Machine-learning estimates, not calculations

ML-DFT-HSE06 run on 4H-carborundum in P6₃mc, Cu–Sc complex (Cuᵢ–Sc_Si) finished: binding energy (Sc_Si[0] + Cuᵢ[+] -> (Sc_Si–Cuᵢ)[+], energy released on pairing) = 0.77 eV
ML-predicted DFT-HSE06 run on m-hafnium dioxide, Te–Mg complex (Te_O–Mg_Hf) finished: binding energy (Mg_Hf[2-] + Te_O[2+] -> (Mg_Hf–Te_O)[0], energy released on pairing) = 2.59 eV